## film of R-3m RbLuS₂ (10-14) on F-43m ZnSe (110)
ML-r2SCAN+rVV10 results
remark: this method failed a lab check
separation work: 0.52 J m-2